Machine-learning estimates, not calculations

## wurtzite AlN, P in interstitial configuration with charge +1
ML-estimated r2SCAN results
energy barrier for diffusion (excluding formation): 1.34 eV

## α-Al2O3, interstitial Cr next to interstitial F
ML-predicted HSE06 results
remark: shallow levels aren't counted
+3/+2 level, VBM-referenced: 0.63 eV